Machine-learned estimates follow: all values approximate what the named method would give, and none is a calculation or measurement. Some random noise has been added.

Turning to diamond cubic Si (Fd-3m) containing a single nitrogen interstitial attached to a monovacancy with two Se substituted in its first shell, the ML-HSE06 trapping energy (energy released when the neutral cluster binds one more neutral interstitial) amounts to 2.97 eV.
If ML-HSE06 is used for a monovacancy with one As and two Ga substituted in its first shell in diamond-cubic Ge (Fd-3m) (remark: all defects neutral), the resulting total vacancy-dopant binding energy is 3.2 eV.
Using ML-HSE06, we find that the Eb for neutral pair from neutral constituents (> 0 is attractive) for Na on the Si site complexed with an interstitial C atom in zinc-blende Si0.5Ge0.5 (ordered alloy) is 2.9 eV.
The ML-HSE06 value of the binding energy (positive if they attract) (between neutral defects) for a complex of an interstitial lithium atom and an interstitial zinc atom in zinc blende Si0.5Ge0.5 (an ordered alloy) is 0.7 eV.
With exchange and correlation described by ML-HSE06, the trap binding energy (last interstitial only, all species neutral, positive if trapped) for the dopant-decorated vacancy Ga4V in diamond-cubic germanium after capturing one nickel atom in an interstitial position is about 2.1 eV.
